{"formula": "BeSe", "sg": "P63mc", "xc": "ML-r2SCAN", "electronic dielectric permittivity ε_el (r2SCAN meta-GGA)": 5.57}